Surrogate-model predictions

compound & space group & system & theory & remark & result \\
\hline
hexagonal GaN & - & C–Hf complex (C$_{\mathrm{N}}$–Hf$_{\mathrm{Ga}}$) & estimated HSE06 hybrid DFT & shallow levels aren't counted & (0/+) CTL above the VBM 0.32 eV \\
monoclinic HfO$_2$ & - & As–N complex (As$_{\mathrm{O}}$–N$_{\mathrm{i}}$) & surrogate HSE06 hybrid DFT & shallow levels aren't counted & (2+/4+) CTL above the VBM 2.02 eV \\
beta-Si$_3$N$_4$ & - & Sr–C complex (Sr$_{\mathrm{Si}}$–C$_{\mathrm{i}}$) & ML-predicted HSE06 hybrid DFT & shallow levels aren't counted & (+/2+) CTL above the VBM 0.53 eV \\
InGaZnO$_4$ & P2/m & Ag–Ga complex (Ag$_{\mathrm{In}}$–Ga$_{\mathrm{In}}$), an ordered alloy & ML-estimated HSE06 hybrid DFT & shallow levels aren't counted & (2-/-) CTL above the VBM 1.46 eV \\
alpha-quartz SiO2 & P3221 & Lu on Si's site next to Nb on Si's site & ML-HSE06 hybrid DFT & shallow levels aren't counted & (+/2+) CTL above the VBM 0.18 eV \\
2H-MoS2 & P63/mmc & Ga on Mo's site next to Ti on Mo's site & ML-predicted HSE06 hybrid DFT & shallow levels aren't counted & acceptor ionization energy (-/0) 0.13 eV \\